Surrogate-model predictions

At the ML-hybrid DFT (HSE06) level, Sn on Si's site next to a vacancy of O in alpha-quartz SiO2 (P3221) shows a binding energy E_b (positive if bound) for Fermi energy at the conduction band edge of 2.14 eV.
At the estimated hybrid DFT (HSE06) level, C on Al's site next to Ti on Al's site in wurtzite AlN (P63mc) (remark: shallow levels aren't counted) shows a (3−/2−) CTL below the CBM of 0.47 eV.
According to ML-estimated hybrid DFT (HSE06), the niobium–sodium complex (Nb_Zn–Na_i) in zincite (ZnO) (remark: shallow levels aren't counted) has a (2+/3+) CTL above the VBM of 1.55 eV.
According to ML-predicted hybrid DFT (HSE06), Sc on Cd's site next to interstitial N in zinc-blende CdTe (F-43m) has a binding energy E_b (positive if bound) for Sc_Cd^• + N_i′ ⇌ (Sc_Cd-N_i)^× of 0.75 eV.
At the ML-predicted hybrid DFT (HSE06) level, P on Si's site next to interstitial Co in diamond cubic Si (Fd-3m) shows a binding energy E_b (positive if bound) for neutral pair from neutral constituents of 0.24 eV.
At the surrogate DFT (r2SCAN) level, calcium hopping between interstitial positions in GaP (F-43m) (zinc-blende, 2+ charge state) shows a migration barrier of 1.4 eV.
According to estimated hybrid DFT (HSE06), Al on C's site next to Sc on Si's site in 4H-SiC (P63mc) has a binding energy E_b (positive if bound) for Al_C^• + Sc_Si′ ⇌ (Al_C-Sc_Si)^× of 1.12 eV.
At the ML-predicted hybrid DFT (HSE06) level, the aluminum–potassium complex (Al_Hf–K_i) in monoclinic HfO2 (remark: shallow levels aren't counted) shows a (0/+) CTL below the CBM of 5.07 eV.
According to estimated hybrid DFT (HSE06), the chlorine–tellurium complex (Cl_O–Te_O) in bixbyite In2O3 (Ia-3) has a binding energy E_b (positive if bound) for Cl_O^• + Te_O^•••••• ⇌ (Cl_O-Te_O)^••••••• of -1.33 eV.
According to ML-hybrid DFT (HSE06), the beryllium–nitrogen complex (Be_Zn–N_i) in cubic ZnTe has a binding energy E_b (positive if bound) for Fermi energy at the valence band edge of 0.45 eV.
According to ML-predicted hybrid DFT (HSE06), the arsenic–hydrogen complex (As_Ga–H_i) in wurtzite GaN (remark: shallow levels aren't counted) has a (−/+) CTL above the VBM of 3.19 eV.
At the surrogate hybrid DFT (HSE06) level, the nitrogen–nickel complex (N_Sb–Ni_i) in zinc-blende GaSb shows a binding energy E_b (positive if bound) for Fermi energy at the conduction band edge of 0.26 eV.
At the ML-hybrid DFT (HSE06) level, the yttrium–carbon complex (Y_C–C_i) in diamond (C) shows a binding energy E_b (positive if bound) for Y_C′ + C_i^× ⇌ (Y_C-C_i)′ of 2.97 eV.
According to ML-estimated hybrid DFT (HSE06), the beryllium–scandium complex (Be_Zr–Sc_Hf) in HfZrO4 (Pc) (chemically ordered alloy) has a binding energy E_b (positive if bound) for Be_Zr′′ + Sc_Hf′ ⇌ (Be_Zr-Sc_Hf)′′′ of -0.16 eV.
According to surrogate hybrid DFT (HSE06), C on P's site next to Zr on In's site in zinc-blende InP (F-43m) has a binding energy E_b (positive if bound) for Fermi energy at the valence band edge of 0.42 eV.
According to estimated hybrid DFT (HSE06), Li on Ti's site next to a vacancy of Ti in anatase TiO2 (I41/amd) (remark: shallow levels aren't counted) has a (0/+) CTL above the VBM of 1.1 eV.
According to ML-DFT (r2SCAN), Pt migration by the vacancy mechanism in Rh (Fm-3m) (fcc, on Rh's site, paired with a vacancy of Rh) has a migration barrier of 1.86 eV.
At the ML-DFT (r2SCAN) level, manganese hopping between interstitial positions in MgO (Fm-3m) (rock-salt, 3+ charge state) shows a migration barrier of 0.94 eV.
According to ML-estimated hybrid DFT (HSE06), gallium hopping between interstitial positions in ZrSiO4 (I41/amd) (zircon-type, 1- charge state) has a migration barrier of 0.5 eV.
According to ML-estimated hybrid DFT (HSE06), the calcium–manganese complex (Ca_Al–Mn_i) in theta-Al2O3 (C2/m) (remark: shallow levels aren't counted) has a (0/+) CTL above the VBM of 3.38 eV.
According to estimated hybrid DFT (HSE06), the tin–hydrogen complex (Sn_La–H_i) in hexagonal La2O3 (remark: shallow levels aren't counted) has a (4−/2−) CTL below the CBM of 0.37 eV.
According to ML-DFT (r2SCAN), diffusion of boron-site germanium via boron vacancies in BAs (F-43m) (zinc-blende, 2+ charge state) has a migration barrier of 4.19 eV.
According to surrogate hybrid DFT (HSE06), the tungsten–zinc complex (W_Ge–Zn_Ge) in argutite (GeO2) (remark: shallow levels aren't counted) has a (0/+) CTL above the VBM of 0.51 eV.